Estimates from a network trained on simulations for possibly hypothetical materials (not first-principles results):

Within ML-DFT (r2SCAN), CaSrBi2 in Amm2 is found to have a L* (CIELAB colour) of 70.2.
Ag7Zn2Sn2 in Cm, no. 8 was studied in ML-DFT (r2SCAN), where its position of the lowest plasmon resonance equals 9.6 eV.